Estimated by a model fitted to DFT

MgGeP₂(001)/MgBe₂N₂(0001) by ML-r2SCAN+rVV10 => work of separation (WoS) 0.72 J m-2
ZrB₂(0001)/LaN(100) by ML-r2SCAN+rVV10 (remark: this method failed a lab check: work of separation) => work of separation (WoS) 2.09 J m-2
Fd-3m Ge(111) on Fm-3m HgF2(111) by ML-r2SCAN+rVV10 => work of separation (WoS) 1.73 J m-2
P4/nmm LaSF(001) on Pm-3m Mg3NF3(100) by ML-r2SCAN+rVV10 => work of separation (WoS) 0.97 J m-2
SmRh(111)/Sn(110) by ML-r2SCAN+rVV10 => work of separation (WoS) 2.78 J m-2
Zr₂Si(101)/RbNdSe₂(101̄1) by ML-r2SCAN+rVV10 (remark: this method failed a lab check: work of separation) => work of separation (WoS) 1.1 J m-2
BaPdS₂(110)/CuGaSe₂(101) by ML-r2SCAN+rVV10 => work of separation (WoS) 0.56 J m-2
tetragonal YSi₂(001)/Y₂C₃(110) by ML-r2SCAN+rVV10 => work of separation (WoS) 2.05 J m-2
Cs₂S(100)/ZnGa₂S₄(100) by ML-r2SCAN+rVV10 => work of separation (WoS) 0.43 J m-2
Tm(0001)/La₄Ti₃O₁₂(011̄2) by ML-r2SCAN+rVV10 (remark: this method failed a lab check: work of separation) => work of separation (WoS) 2.16 J m-2
Na(111)/ScF₃(110) by ML-r2SCAN+rVV10 (remark: this method failed a lab check: work of separation) => work of separation (WoS) 0.57 J m-2
Fm-3m TiN(100) on P42/mnm ZnF2(100) by ML-r2SCAN+rVV10 (remark: this method failed a lab check: work of separation) => work of separation (WoS) 1.59 J m-2
Pm-3m TbZn(110) on Cmcm ScGe2(010) by ML-r2SCAN+rVV10 => work of separation (WoS) 2.44 J m-2
Ru₄Si₃(001)/Ti₂GaN(0001) by ML-r2SCAN+rVV10 => work of separation (WoS) 5.12 J m-2
Pt₅Se₄(001)/TiSe(101̄0) by ML-r2SCAN+rVV10 => work of separation (WoS) 0.74 J m-2
monoclinic MoO₂(100)/AgCoO₂(0001) by ML-r2SCAN+rVV10 (remark: this method failed a lab check: work of separation) => work of separation (WoS) 1.34 J m-2
FeNi(101)/Mo₂C(111) by ML-r2SCAN+rVV10 => work of separation (WoS) 3.64 J m-2
LaGa₂(0001)/TiGe₂(010) by ML-r2SCAN+rVV10 => work of separation (WoS) 2.24 J m-2
ScAl₃(111)/Ti₃AlN(111) by ML-r2SCAN+rVV10 => work of separation (WoS) 3.51 J m-2
Rh(111)/HfMo₂(111) by ML-r2SCAN+rVV10 => work of separation (WoS) 6.02 J m-2
TaSe₃(101̄)/cubic ZrO₂(111) by ML-r2SCAN+rVV10 (remark: this method failed a lab check: work of separation) => work of separation (WoS) 0.26 J m-2
TiSi₂(111) (Fddd)/Sr₂TiO₄(001) by ML-r2SCAN+rVV10 (remark: this method failed a lab check: work of separation) => work of separation (WoS) 1.22 J m-2
PdSb₂(100)/TaSi₂(101̄0) by ML-r2SCAN+rVV10 => work of separation (WoS) 2.13 J m-2
P63/mmc AuSn(10-10) on P4/nmm CaHI(001) by ML-r2SCAN+rVV10 (remark: this method failed a lab check: work of separation) => work of separation (WoS) 0.25 J m-2
Fm-3m Al(110) on Pnma LaAsTe(101) by ML-r2SCAN+rVV10 (remark: this method failed a lab check: work of separation) => work of separation (WoS) 0.77 J m-2
NiAl(110)/MoN(101̄1) interface by ML-r2SCAN+rVV10 (remark: this method has passed no lab check, and failed one on pairs that react) => interfacial cleavage energy 3.59 J m-2
WC(101̄0)/AgBr(110) by ML-r2SCAN+rVV10 (remark: this method failed a lab check: work of separation) => work of separation (WoS) 1.02 J m-2
In(001)/CsICl₂(123̄2) by ML-r2SCAN+rVV10 (remark: this method failed a lab check: work of separation) => work of separation (WoS) 0.71 J m-2
Au(100)/Bi₂O₂Se(103) by ML-r2SCAN+rVV10 (remark: this method failed a lab check: work of separation) => work of separation (WoS) 1.01 J m-2
Ru₇B₃(0001)/RbN₃(100) by ML-r2SCAN+rVV10 (remark: this method failed a lab check: work of separation) => work of separation (WoS) 1.21 J m-2
NbIr(100)/Ni₃Sn₄(001) by ML-r2SCAN+rVV10 => work of separation (WoS) 3.82 J m-2
P42/mnm IrO2(100) on Fd-3m C(111) by ML-r2SCAN+rVV10 (remark: this method failed a lab check: work of separation) => work of separation (WoS) 5.05 J m-2